Q: What does ML-r2SCAN+U give for Fe2Ge4MoO12 (space group Cc)?
A: The compression modulus is 137 GPa.

Q: What does ML-GGA-PBEsol give for La4O4Bi (space group R-3m)?
A: The compression modulus is 94 GPa.